Values estimated by a neural network for possibly hypothetical materials (not calculations).

ML-r2SCAN run on BiCo(BO3)2 (10-1) (C2), from the bulk band edges finished: ionization energy = 7.12 eV
ML-HSE06 run on Ba3WN4 (C2/c), (110) surface, from the bulk band edges finished: ionization energy = 3.21 eV